Estimated by a model fitted to DFT

In(001)/MoP<sub>2</sub>(111); ML-estimated r2SCAN+rVV10; work of separation: 1.58 J/m²
Pt(111)/Ar(100); ML-estimated r2SCAN+rVV10 (remark: this method failed a lab check: work of separation); work of separation: 0.23 J/m²
cubic HfO<sub>2</sub>(111)/OsSb<sub>2</sub>(110); ML-estimated r2SCAN+rVV10; work of separation: 0.5 J/m²
Fd-3m ScNi2(111) on P63/mmc MoS2(0001); ML-estimated r2SCAN+rVV10 (remark: this method failed a lab check: work of separation); work of separation: 1.64 J/m²
Tc(10-11)/Bi<sub>2</sub>O<sub>2</sub>Se(112); ML-estimated r2SCAN+rVV10 (remark: this method failed a lab check: work of separation); work of separation: 2.46 J/m²
V<sub>3</sub>S(100)/V<sub>2</sub>B<sub>3</sub>(010); ML-estimated r2SCAN+rVV10; work of separation: 4.62 J/m²
LiTl(100)/TiS<sub>2</sub>(0001); ML-estimated r2SCAN+rVV10 (remark: this method failed a lab check: work of separation); work of separation: 1.78 J/m²
P63/mcm Ti5Si3(0001) on Pm-3n Nb3Sn(111); ML-estimated r2SCAN+rVV10; work of separation: 4.2 J/m²
Fd-3m LiGa(111) on Fm-3m NbN(100); ML-estimated r2SCAN+rVV10; work of separation: 1.45 J/m²
TiC(100)/K<sub>3</sub>Sb(0001); ML-estimated r2SCAN+rVV10 (remark: this method failed a lab check: work of separation); work of separation: 0.46 J/m²
NbB(001)/Ti<sub>2</sub>O<sub>3</sub>(0001); ML-estimated r2SCAN+rVV10; work of separation: 2.94 J/m²
P4/mmm TaRu(101) on I-42d AgGaSe2(101); ML-estimated r2SCAN+rVV10 (remark: this method failed a lab check: work of separation); work of separation: 2.04 J/m²
I-42d CuGaSe2(101) on Ibam Ba2ZnSb2(110); ML-estimated r2SCAN+rVV10; work of separation: 0.69 J/m²
LaBr<sub>3</sub>(10-10)/InF<sub>3</sub>(01-12); ML-estimated r2SCAN+rVV10; work of separation: 0.51 J/m²
LiC(011)/MgCl<sub>2</sub>(0001); ML-estimated r2SCAN+rVV10; work of separation: 0.22 J/m²
I41md NbAs(001) on Im-3m Cs(100); ML-estimated r2SCAN+rVV10; work of separation: 0.9 J/m²
NdTe(100)/Ni<sub>3</sub>C(10-14); ML-estimated r2SCAN+rVV10; work of separation: 2.54 J/m²
LaMg(110)/BaCu<sub>2</sub>O<sub>2</sub>(001); ML-estimated r2SCAN+rVV10 (remark: this method failed a lab check: work of separation); work of separation: 2.1 J/m²
Y<sub>3</sub>Ge<sub>5</sub>(001)/Pd(100); ML-estimated r2SCAN+rVV10; work of separation: 4.34 J/m²
PtGe(001)/MnPd(001); ML-estimated r2SCAN+rVV10; work of separation: 2.86 J/m²
ErSb(100)/In(001); ML-estimated r2SCAN+rVV10; work of separation: 0.9 J/m²
R-3 BaSnF6(11-20) on P21/c LaVO4(011); ML-estimated r2SCAN+rVV10; work of separation: 0.68 J/m²
Pt<sub>2</sub>Ge(10-10)/Cr<sub>2</sub>AlC(0001); ML-estimated r2SCAN+rVV10; work of separation: 4.54 J/m²
SiTe<sub>2</sub>(0001)/Ag<sub>2</sub>MoO<sub>4</sub>(111); ML-estimated r2SCAN+rVV10 (remark: this method failed a lab check: work of separation); work of separation: 0.51 J/m²
Pt<sub>3</sub>Ge(112)/Cu<sub>2</sub>ZnSnSe<sub>4</sub>(100); ML-estimated r2SCAN+rVV10 (remark: this method failed a lab check: work of separation); work of separation: 1.67 J/m²
Al(100)/AgGaS<sub>2</sub>(101); ML-estimated r2SCAN+rVV10 (remark: this method failed a lab check: work of separation); work of separation: 1.42 J/m²
B<sub>6</sub>P(10-11)/BaSnO<sub>3</sub>(110); ML-estimated r2SCAN+rVV10; work of separation: 2.83 J/m²
Cu<sub>3</sub>Al(001)/ThN(100); ML-estimated r2SCAN+rVV10; work of separation: 2.33 J/m²
I41md NbAs(001) on Pm-3m TmIn3(100); ML-estimated r2SCAN+rVV10; work of separation: 3.18 J/m²
Cr<sub>3</sub>C(010)/CuAu(110); ML-estimated r2SCAN+rVV10; work of separation: 4.1 J/m²
ZnO(10-10)/BeF<sub>2</sub>(10-10); ML-estimated r2SCAN+rVV10; work of separation: 1.68 J/m²
TmTl(110)/Cu<sub>2</sub>CdSiTe<sub>4</sub>(001); ML-estimated r2SCAN+rVV10 (remark: this method failed a lab check: work of separation); work of separation: 1.35 J/m²